Machine-learning estimates, not calculations

We ran ML-HSE06 hybrid DFT on a complex of a Sr-on-Zr substitution and interstitial O in baddeleyite (ZrO2) and found that its E_b for (Sr_Zr–O_i)^{×} from Sr_Zr^{×} + O_i^{×} (positive if bound) is 1.5 eV.
We ran ML-predicted HSE06 hybrid DFT on a complex of an In-on-Mo substitution and a missing S atom in 2H-MoS2 and found that its E_b for (In_Mo–v_S)′′ from In_Mo′′ + v_S^{×} (positive if bound) is 0.64 eV.
When a complex of a B-on-Si substitution and a Ni-on-Si substitution in ZrSiO4 [I4_1/amd] is calculated with surrogate HSE06 hybrid DFT, the E_b for neutral defects (positive if bound) is 0.78 eV.
We ran estimated HSE06 hybrid DFT on a complex of a Sr-on-Be substitution and a N interstitial defect in bromellite (BeO) and found that its E_b for (Sr_Be–N_i)′ from Sr_Be^{×} + N_i′ (positive if bound) is 0.55 eV.
We ran ML-HSE06 hybrid DFT on Li on Ge's site next to interstitial Ge in rutile GeO2 [P42/mnm] and found that its E_b for (Li_Ge–Ge_i)^{•••} from Li_Ge′ + Ge_i^{••••} (positive if bound) is 4.61 eV.
When a complex of a Cu-on-B substitution and a missing B atom in h-BN [P6_3/mmc] is calculated with ML-estimated HSE06 hybrid DFT, the E_b for (Cu_B–v_B)′′ from Cu_B′ + v_B′ (positive if bound) is 1.44 eV.
When a complex of an Al-on-Sc substitution and a Be-on-Sc substitution in bixbyite Sc2O3 is calculated with ML-estimated HSE06 hybrid DFT, the E_b for Fermi energy at the conduction band edge (positive if bound) is 0.12 eV.
We ran ML-estimated HSE06 hybrid DFT on interstitial vanadium (V, which isn't a vacancy) next to interstitial vanadium (V, which isn't a vacancy) in HfO2 [Pca21] and found that its E_b for (vanadium_i–vanadium_i)^{••••} from vanadium_i^{••} + vanadium_i^{••} (positive if bound) is -0.39 eV.